Formula	Space group	System	Theory	Remark	Result
Y2PaRu2	C2/c	-	ML-DFT-r2SCAN	-	resistivity at 300 K 173 μΩ cm
Rb6Np3Nb2VBi3O22	Pnma	-	ML-DFT-HSE06	-	predicted band gap 2.8 eV
BaNiAs2	Cmcm	-	ML-r²SCAN+rVV10	-	bulk modulus 75 GPa
PtTe2 on ZnS(110)	-	-	ML-DFT-r2SCAN	-	interface energy 0.8 J/m²
BaBeF4 (barium fluoroberyllate)	P21/c	temp. 300 K	ML-DFT-r2SCAN	-	isotopically pure lattice thermal conductivity 1.3 W/(m K)
SrVGa2As2O8	P2	Ga and Sr on each other's sites, charge: 0	ML-DFT-r2SCAN	-	energy to exchange two nearby atoms 3.1 eV
a-ZrBON (30.4 at.% Zr, 4.5 at.% B, 59.8 at.% O and 5.2 at.% N)	-	-	ML-r²SCAN+rVV10	a learned potential made the glass	density 5.2 g/cm³
CoNiIr	Imm2	Ir and Co on each other's sites, charge: 0	ML-r²SCAN+rVV10	-	energy to exchange two nearby atoms 0.0 eV
InGaP2(001)/ZrIr2 interface	-	-	ML-DFT-r2SCAN	-	interface energy 0.4 J/m²
KLi(AlH4)2	P3m1	-	ML-DFT-r2SCAN	-	mean electron effective mass 0.7 electron masses
Cs2Li2PuNpO6	P4/nmm	at 300 K	ML-DFT-r2SCAN	-	isotopically pure lattice thermal conductivity 2.9 W/(m K)
1L-TiS3/MoSi2(110) interface	-	-	ML-r²SCAN+rVV10 with HSE06 band edges	this method failed a lab check	electron barrier 0.2 eV
a-Ga-Te-Sb-Se (21 at.% Te, 18 at.% Sb and 17 at.% Se, balance Ga)	-	-	an ML model of a learned potential	-	density 5.1 g/cm³
KMgP3O9	P-6c2	N_O center	ML-DFT-HSE06	further charges may be stable	transition level above valence band (0/-1) 2.2 eV
rhombohedral NaScO2(0001) covered by cubic SrTiO3(100)	-	-	ML-r²SCAN+rVV10	this method failed a lab check	work of separation 1.2 J/m²
FrBiS2	R-3m	-	ML-DFT-r2SCAN	-	electronic permittivity by r2SCAN 7.3
Rb2GeS3	P-1	S vacancy, in the growth that favours it most	ML-r²SCAN+rVV10 with HSE06 band edges	further charges may be stable	formation energy with Fermi level in mid gap 0.8 eV
MnAl5	P6322	-	ML-DFT-r2SCAN	-	shear modulus 65 GPa
Fe3Si2Pt	Pmn21	-	ML-DFT-r2SCAN	-	predicted band gap 0.0 eV
BeTe(001)/YAg interface	-	-	ML-r²SCAN with HSE06 band edges	this method failed a lab check	electron barrier 1.1 eV
Re (rhenium)	Im-3m	dilute Sc solute	ML-DFT-r2SCAN	-	heat of solution from its element -0.3 eV
hexagonal Ba4Ta2O9(10-10) grown on cubic ScNiSb(110)	-	-	ML-r²SCAN+rVV10 with HSE06 band edges	-	valence offset (film less substrate) -3.3 eV
Ba(110) on VN(110) (rock salt structure)	-	-	ML-r²SCAN+rVV10	this method failed a lab check	work of separation 2.2 J/m²
TiTaC2	P63/mmc	-	ML-DFT-r2SCAN	-	plasma frequency 4.2 eV
GaAl	Pm-3m	-	ML-PBEsol+SOC	-	resistivity at 300 K 6 μΩ cm
(1 0 0) InPS4 surface	I-4	-	ML-r²SCAN+rVV10	-	ionization potential 6.5 eV
Mg2Ti2V2CuNi9O18	P-1	-	ML-r²SCAN+U	-	bulk modulus 189 GPa
(1 0 0) YIr4In surface	F-43m	-	ML-RPBE	-	adsorption energy of O by RPBE -0.3 eV
NaGaCl4	Pnma	-	ML-DFT-r2SCAN	-	predicted band gap 5.2 eV
SrZr3SnO8	P1	(100) surface, from the bulk band edges	ML-r²SCAN+rVV10	-	ionization potential 5.2 eV
NaAgCoBr4	I-4	-	ML-DFT-HSE06	-	predicted band gap 3.7 eV
(11-20) LuCd12Zn3NTe15 surface	R3m	-	ML-DFT-r2SCAN	-	surface energy 0.3 J/m²